Estimates for ideal, clean interfaces

1. NiAs (101̄1) [P6₃/mmc]/IrO₂ (101) [P4₂/mnm]: estimated r2SCAN+rVV10 work of separation 2.05 J/m²
2. Na (110) [Im3̄m]/PbZrO₃ (100) [Pbam]: estimated r2SCAN+rVV10 (remark: this method failed a lab check: work of separation) work of separation 0.98 J/m²
3. Re (0001) [P6₃/mmc]/ScB₂ (112̄0) [P6/mmm]: estimated r2SCAN+rVV10 work of separation 4.56 J/m²
4. Ge₄As₂Te₇ (0001) [R3̄m]/CdS (0001)B [P6₃mc]: estimated r2SCAN+rVV10 work of separation 0.4 J/m²